# Surrogate-model predictions for materials that may not exist (not simulated directly)

When the Ga₀.₈₁₂₅In₀.₁₈₇₅P–Al₀.₉₃₇₅Ga₀.₀₆₂₅As₀.₃₁₂₅P₀.₆₈₇₅ heterointerface, coherently strained to (001)-oriented GaAs₀.₅Sb₀.₅ is calculated with ML-HSE06 + spin-orbit coupling (remark: this method failed a lab check), the conduction band offset (second layer relative to the first layer) is -0.14 eV. When the (0001) surface of CdScReO6 in P-31c is calculated with ML-DFT (r2SCAN), the E_vac − E_VBM is 7.23 eV. We ran ML-r²SCAN+rVV10 with HSE06 band edges on P-6m2 WN(10-10) on Pm-3m TlBr(110) (remark: this method failed a lab check) and found that its n-SBH is 0.69 eV. When the (112) surface of YCr2As2C in I4/mmm is calculated with ML-RPBE, the adsorption energy of atomic hydrogen at the GGA-RPBE level is -0.47 eV. We ran ML-HSE06 + spin-orbit coupling on the Ga₀.₇₅In₀.₂₅P–AlAs heterointerface, coherently strained to (110)-oriented Hg₀.₁₈₇₅Mg₀.₈₁₂₅S (remark: this method failed a lab check) and found that its valence band offset (first layer relative to the second layer) is 0.16 eV. We ran ML-HSE06 + spin-orbit coupling on Al0.5Ga0.5As0.875P0.125/GaAs on In0.5625Al0.4375As(001) (remark: this method failed a lab check) and found that its valence band offset (first layer relative to the second layer) is -0.30 eV. We ran ML-r²SCAN+rVV10 with HSE06 band edges on monolayer MoSi2N4 on MoSi2(110) (remark: this method failed a lab check) and found that its n-SBH is 0.24 eV. When a (01-1) slab of triclinic La₄Al₂In₄O₁₅ in P-1 is calculated with ML-DFT (r2SCAN), the E_vac − E_VBM is 5.98 eV. When triclinic Hf₂Ti₃GeO₁₂ in P-1 is calculated with ML-DFT (r2SCAN), the hole effective mass m_h* is 3.8 mₑ. When triclinic Y₁₆Bi₁₅RuO₄₈ in P1 is calculated with ML-r²SCAN and HSE06, the static ε_r is 21.2. When the β-Al₀.₂₅In₀.₅Ga₁.₂₅O₃–β-Ga₁.₇₅Al₀.₂₅O₃ heterointerface, coherently strained to (010)-oriented β-Al₁.₂₅Ga₀.₇₅O₃ is calculated with an ML model of a dielectric-dependent hybrid + spin-orbit coupling (remark: this method failed a lab check), the conduction band offset (second layer relative to the first layer) is 0.69 eV. When Sr6Ga3SnPb3 in P63mc is calculated with ML-DFT (r2SCAN), the free-carrier plasma frequency is 1.63 eV. When non-crystalline (P₂O₅)₀.₄₈₁(HfO₂)₀.₂₈₁(TiO₂)₀.₂₃₇ is calculated with ML-DFT (r2SCAN) (remark: a learned potential made the glass), the static dielectric constant ε_0 is 8.3. When a (100) slab of monoclinic Fe₂Ge₃O₈ in C2/m is calculated with an ML model of the study of adsorption in HSE06+D4 (starting from r²SCAN's structures), the NH₃ adsorption energy (HSE06+D4) is -1.08 eV. When a (115) slab of monoclinic CrGeTaN₄ in Cc is calculated with ML-DFT (r2SCAN), the E_vac − E_VBM is 4.92 eV. When the amorphous Ga₀.₆Si₀.₄O₁.₇/single-layer WSe₂ insulator-semiconductor interface is calculated with ML-r²SCAN with hybrid band edges (remark: a learned potential made the glass; this method failed a lab check), the conduction band offset (insulator relative to the semiconductor) is 0.11 eV.